{"compound": "Be2(BO3)(NO3)", "space_group": "P2_1", "method": "ML-DFT-r2SCAN", "enthalpy of formation [eV/atom]": -1.9}
{"compound": "SmCoSb2", "space_group": "P4/nmm", "method": "ML-DFT-r2SCAN", "enthalpy of formation [eV/atom]": -0.7}
{"compound": "KThPS5", "space_group": "C2/m", "method": "ML-r²SCAN+rVV10", "enthalpy of formation [eV/atom]": -1.4}
{"compound": "SrAg6Al6", "space_group": "Immm", "method": "ML-DFT-r2SCAN", "enthalpy of formation [eV/atom]": -0.1}